Machine-learning estimates, not calculations

With ML-estimated r2SCAN+rVV10, we obtain for a TlErS2(0001)/MgAl2Se4(0001) stack a work of separation of 0.17 J m⁻².